Estimated by a model fitted to DFT

formula, method, remark, work of separation W_sep [J m⁻²]
CuInS2(110) [I-42d]/CuAlSe2(110) [I-42d] interface, ML-predicted r²SCAN+rVV10, -, 1.31
CoF2(101) [P42/mnm]/BaPdS2(110) [Cmcm] interface, ML-predicted r²SCAN+rVV10, -, 0.65
Pt2Si(101) [I4/mmm]/CaCrO4(110) [I41/amd] interface, ML-predicted r²SCAN+rVV10, this method failed a lab check: work of separation, 0.64
CoSi2(110) [Fm-3m]/NdGa2(0001) [P6/mmm] interface, ML-predicted r²SCAN+rVV10, -, 3.1
Pd(110) [Fm-3m]/NaBr(100) [Fm-3m] interface, ML-predicted r²SCAN+rVV10, this method failed a lab check: work of separation, 0.72
CoPt(100) [P4/mmm]/LaRu2(111) [Fd-3m] interface, ML-predicted r²SCAN+rVV10, -, 3.6
Al2Ge2O7(11-1) [C2/c]/LiBr(110) [Fm-3m] interface, ML-predicted r²SCAN+rVV10, -, 0.6
Cr(110) [Im-3m]/AcOCl(001) [P4/nmm] interface, ML-predicted r²SCAN+rVV10, this method failed a lab check: work of separation, 0.68
YIr2(111) [Fd-3m]/ScSi(010) [Cmcm] interface, ML-predicted r²SCAN+rVV10, -, 3.04
NbGa3(001) [I4/mmm]/LuRh2(100) [Fd-3m] interface, ML-predicted r²SCAN+rVV10, -, 3.8
TiN(100) [Fm-3m]/ZnSb2O6(100) [P42/mnm] interface, ML-predicted r²SCAN+rVV10, this method failed a lab check: work of separation, 2.64
RbI(100) [Fm-3m]/K2PdCl4(001) [P4/mmm] interface, ML-predicted r²SCAN+rVV10, -, 0.28
Sc5Ge3(0001) [P63/mcm]/MoSi2(110) [I4/mmm] interface, ML-predicted r²SCAN+rVV10, -, 2.82
NbRu(101) [P4/mmm]/TiGa3(001) [I4/mmm] interface, ML-predicted r²SCAN+rVV10, -, 3.85
MnIr(112) [P4/mmm]/SrRuO3(010) [Pnma] interface, ML-predicted r²SCAN+rVV10, -, 3.59
AgMg(110)/WO3(001) (monoclinic tungsten trioxide type) stack, ML-predicted r²SCAN+rVV10, this method failed a lab check: a work of adhesion's change between two substrates, 1.43
Al3Sc(111)/RuO2(110) (rutile type) stack, ML-predicted r²SCAN+rVV10, "this method has passed no lab check, and failed one on pairs that react", 4.2
Sr(001) on ZrSi2(001) (C49 structure), ML-predicted r²SCAN+rVV10, "this method has passed no lab check, and failed one on pairs that react", 1.52
Fm-3m YB12(110) on P-4m2 AlInAs2(100) [zincblende (110)], ML-predicted r²SCAN+rVV10, this method failed a lab check: work of separation, 1.92
Im-3m Na(110) on P63/mmc Dy(10-11), ML-predicted r²SCAN+rVV10, -, 0.9
PdCoO2(0001) [R-3m]/Fe(110) [Im-3m] interface, ML-predicted r²SCAN+rVV10, -, 5.06
Fm-3m LaH2(111) on Cmce LaOS(110), ML-predicted r²SCAN+rVV10, this method failed a lab check: work of separation, 2.07
Pm-3m NdZn(110) on I4/mmm WSi2(001), ML-predicted r²SCAN+rVV10, -, 2.95
IrO2(100) [P42/mnm]/Ti3AlN(100) [Pm-3m] interface, ML-predicted r²SCAN+rVV10, -, 4.73
Li3Sb(111) [Fm-3m]/Li3N(10-10) [P6/mmm] interface, ML-predicted r²SCAN+rVV10, -, 0.81
NiAl(110) on SiO2(110) (rutile structure), ML-predicted r²SCAN+rVV10, this method failed a lab check: a work of adhesion's change between two substrates, 0.78
Ta5Si3(101) [I4/mcm]/Rb2Se(111) [Fm-3m] interface, ML-predicted r²SCAN+rVV10, this method failed a lab check: work of separation, 0.83
Pt3Ge2(100) [Pnma]/TaB(010) [Cmcm] interface, ML-predicted r²SCAN+rVV10, -, 4.95
Cs2PbCl6(110) [Fm-3m]/PbF2(110) [Fm-3m] interface, ML-predicted r²SCAN+rVV10, -, 0.18
V6Si5(010) [Ibam]/Hf(10-11) [P63/mmc] interface, ML-predicted r²SCAN+rVV10, -, 4.32
P63/mmc Sr(10-10) on R-3c Al2O3(0001), ML-predicted r²SCAN+rVV10, this method failed a lab check: work of separation, 1.86
C2/m Hf2Te(100) on I4/mcm Mo5Si3(100), ML-predicted r²SCAN+rVV10, -, 2.77